# Properties predicted by machine learning for real and hypothetical materials

Formula & Space group & System & Functional & Remark & Result \\
\hline
Dy₃CuSnSe₇ & No. 173 & (112̄0) surface plane & ML-DFT-r2SCAN & - & E$_{ads}$ of H$_{2}$O (r2SCAN) -1.2 eV \\
Ca$_{2}$CuMgCo$_{2}$F$_{14}$ & C2/c & - & ML-DFT-HSE06 & - & predicted band gap E$_{g}$ 4.0 eV \\
CaTa$_{2}$F$_{12}$ & P1 & - & ML-r2SCAN+rVV10 & without LO-TO splitting & highest optical phonon frequency at Γ 727 cm⁻¹ \\
Ca$_{3}$Fe$_{4}$O$_{9}$ & Cmm2 & calcium–iron anti-site defect pair, charge: 0 & ML-DFT-r2SCAN & - & E$_{f}$ (close antisite pair) 2.0 eV \\